Q: What does ML-r2SCAN give for Sr₉Bi₄O₃ (space group I4mm, #107) (remark: without LO-TO splitting)?
A: The highest optical phonon frequency at Γ is 343 cm-1.

Q: What does ML-r2SCAN give for TaRh₂Y₂ (space group I4/mmm, #139) (remark: without LO-TO splitting)?
A: The highest optical phonon frequency at Γ is 203 cm-1.